crystal; space group; functional; result
Ag5AuF4; No. 8; ML-r2SCAN; estimated aV (lowest direct gap) 0.6 eV
Sc2Pd3Cu; No. 164; ML-r2SCAN; elastic constant C33 198 GPa